Sb8Se3SO8 (Imm2) | ML-HSE06 | double refraction: 0.371
(010) AlCaO5Ta surface (#14), from the bulk band edges | ML-HSE06 | electron affinity χ: 2.53 eV
Sm2TiWO8 (I-4) | ML-r²SCAN | ionic dielectric constant ε_ion: 12.9
Be2CoH8Li (#164) | ML-r²SCAN | in-plane (ab) hole effective mass: 1.62 mₑ